Estimated by a model fitted to DFT

Q: What does ML-predicted r²SCAN+rVV10 give for a film of NbGa3(112) on Ni(100)?
A: The work of separation per unit area is 3.94 J/m².

Task: estimate the ML-predicted r²SCAN+rVV10 result for a film of Pb(100) on Ba3SiO5(001) (remark: this method failed a lab check: work of separation).
Answer: work of separation per unit area 0.74 J/m²

Task: estimate the ML-predicted r²SCAN+rVV10 result for a film of CaCl2(110) on AuI(001).
Answer: work of separation per unit area 0.19 J/m²

Q: What does ML-predicted r²SCAN+rVV10 give for a film of Pt(111) on Ba2NF(01-12) (remark: this method failed a lab check: work of separation)?
A: The work of separation per unit area is 1.13 J/m².

Task: estimate the ML-predicted r²SCAN+rVV10 result for a film of Pd2Ge(10-10) on ScNi2(100).
Answer: work of separation per unit area 3.86 J/m²

Q: What does ML-predicted r²SCAN+rVV10 give for a film of ZrH2(112) on Pd(111)?
A: The work of separation per unit area is 3.86 J/m².

Task: estimate the ML-predicted r²SCAN+rVV10 result for a film of YZn(110) on TaSb2(001).
Answer: work of separation per unit area 2.53 J/m²

Q: What does ML-predicted r²SCAN+rVV10 give for Fm-3m Pd(110) on Fm-3m Cs2TeBr6(111) (remark: this method failed a lab check: work of separation)?
A: The work of separation per unit area is 0.78 J/m².

Task: estimate the ML-predicted r²SCAN+rVV10 result for a film of AlB2(10-11) on CuGaSe2(101) (remark: this method failed a lab check: work of separation).
Answer: work of separation per unit area 1.04 J/m²

Q: What does ML-predicted r²SCAN+rVV10 give for a film of Zr(10-10) on NiSi(011)?
A: The work of separation per unit area is 5.07 J/m².

Task: estimate the ML-predicted r²SCAN+rVV10 result for I-42d CuPN2(101) on I4/mmm Ba2PbO4(001).
Answer: work of separation per unit area 1.75 J/m²

Task: estimate the ML-predicted r²SCAN+rVV10 result for P63/mmc Hf3Al3C5(0001) on Pm-3m PaIr3(100).
Answer: work of separation per unit area 4.63 J/m²

Task: estimate the ML-predicted r²SCAN+rVV10 result for a film of Fe3O4(100) on WC(10-10).
Answer: work of separation per unit area 3.15 J/m²

Q: What does ML-predicted r²SCAN+rVV10 give for Fm-3m Pd(110) on Ia-3 Pr2O3(110) (remark: this method failed a lab check: work of separation)?
A: The work of separation per unit area is 2.04 J/m².

Q: What does ML-predicted r²SCAN+rVV10 give for a film of ZrTe2(0001) on HfS3(001) (remark: this method failed a lab check: work of separation)?
A: The work of separation per unit area is 0.28 J/m².

Task: estimate the ML-predicted r²SCAN+rVV10 result for a film of CuAu3(110) on NbB2(0001).
Answer: work of separation per unit area 3.85 J/m²

Task: estimate the ML-predicted r²SCAN+rVV10 result for a film of SrNbO3(010) on InGaN2(100) [wurtzite (11-20)] (remark: this method failed a lab check: work of separation).
Answer: work of separation per unit area 2.66 J/m²

Task: estimate the ML-predicted r²SCAN+rVV10 result for Ca(001)/MgF2(110) (remark: this method failed a lab check: a work of adhesion's change between two substrates).
Answer: interface separation energy 0.64 J/m²

Task: estimate the ML-predicted r²SCAN+rVV10 result for a film of CaMg2As2(0001) on GaP(111)B.
Answer: work of separation per unit area 1.3 J/m²

Q: What does ML-predicted r²SCAN+rVV10 give for Fm-3m Ag(110) on I-42d ZnSnSb2(110) (remark: this method failed a lab check: work of separation)?
A: The work of separation per unit area is 1.27 J/m².

Q: What does ML-predicted r²SCAN+rVV10 give for Pnma PdGe(111) on Fm-3m ThO2(111) (remark: this method failed a lab check: work of separation)?
A: The work of separation per unit area is 0.9 J/m².

Q: What does ML-predicted r²SCAN+rVV10 give for a film of Au(100) on AgGaSe2(103) (remark: this method failed a lab check: work of separation)?
A: The work of separation per unit area is 1.22 J/m².

Task: estimate the ML-predicted r²SCAN+rVV10 result for Os(0001)/MoN(10−11) (remark: this method has passed no lab check, and failed one on pairs that react).
Answer: interface separation energy 4.61 J/m²

Task: estimate the ML-predicted r²SCAN+rVV10 result for a film of K2S3(100) on CsCl(110).
Answer: work of separation per unit area 0.31 J/m²